Formula & Symmetry & Case & Method & Remark & Result \\
\hline
K2Se2Te & #139 & Te–Se antisite pair, charge: 0 & ML-r2SCAN+rVV10 & - & energy to exchange two nearby atoms 0.42 eV \\
amorphous Sb29Te40S31 & - & - & ML-r2SCAN+rVV10 & a learned potential made the glass & formation energy -0.06 eV/atom \\